Estimates, from a fitted model

Columns: ML-estimated bandgap [electronvolts]; ML-estimated highest phonon frequency [cm⁻¹]; ML-estimated formation enthalpy [eV/atom]
Cs3Sb0.51Bi1.49Cl9 2.9 305 -1.61
Co0.4Fe0.6N 0.54 665 -0.15
YbV0.75P0.25O4 3.7 990 -3.18
Ba3CeAsN2 1.0 520 -1.18
La1.6Ho0.4Se3 1.4 212 -2.22
LaBaPO 1.5 430 -2.42
ScFeSnO5 2.4 755 -2.46
DyScTe3 0.46 213 -1.49
Tl2GeSe3 1.4 278 -0.38
CuIn0.5Al0.5Se2 1.6 361 -0.65
CsSnBr0.17Cl2.83 2.6 145 -1.61
Na0.99K0.01Br 7.0 142 -1.88
Sm2MgSe4 2.3 243 -1.92
La2TiS5 1.3 396 -2.12
Br0.01Cl0.99 3.3 518 -0.16
EuCrHgS4 1.4 376 -1.15
AgMg2FeO4 2.2 644 -2.09
Sr2SmTaO6 4.4 780 -3.45
Sm0.88Ni0.12TaO4 4.2 838 -3.38
SrSm2Sc2O7 5.3 694 -3.79
NbS2Br1.6Cl0.4 1.7 495 -1.00
Cs7Ga2Bi3Se11 1.7 250 -1.01
Rb2Ca(SeO3)2 5.3 812 -1.89
Nd2Sb3S4I5Cl8 2.1 417 -1.11
K3AlN2 1.8 685 -0.50
Sc3Mo(ClO2)3 3.5 886 -2.90
KSb5Te8 0.44 169 -0.24
Sr0.99Si0.01Se 4.0 152 -2.32
SrY2Tl2Se5 1.8 189 -1.68
Cd0.46Hg0.54Te 0.37 152 -0.32
BaAg2VSe4 (P31) 1.2 326 -0.89
CaNiTeRh2O7 1.9 714 -1.51